Estimates, from a fitted model

Columns: ML-estimated bandgap [eV]; ML-estimated dielectric constant
GeAsRh: 0.66 27
EuNaP2S6: 2.33 9
Co2Cd2O7: 1.27 12
CdBrCl: 5.03 9
BaCd2TeO6: 3.01 15
VAs2O7: 2.41 10
F21Li3Pb6Rh2: 3.09 18
CaCrO3.31Se0.69: 2.90 10
TiAg3CO5: 2.51 18
TeO: 2.18 21
Ir5LaO8: 0.97 13
Tl2Ge(AsSe3)2: 1.32 28
Ba2As0.1Bi1.9Se5 (P21): 0.96 49
Ba2CaMo0.6Te0.4O6 (P21/c): 2.72 21
Na0.2Li1.8Eu1.86Nb3O10: 2.01 35
HoTaO3.7Se0.3 (I41/amd): 3.18 18
Ho2WS5: 1.01 17
CuAl0.47Ga0.53Te2: 1.56 11
Pb0.87Ge0.13Se: 0.24 220
Ba0.8Mg0.2Se3: 1.67 13
MoSn2O5 (P21/c): 2.30 23
MgLi2Si: 0.96 20
Sr6BSb3.75P1.25O20 (I-4c2): 4.43 13
Zr4Ba5S13: 1.37 66